Surrogate-model predictions

Task: estimate the surrogate r2SCAN result for interstitial Y diffusion in SiC (P63mc) (4H, charge +1).
Answer: migration barrier 2.65 eV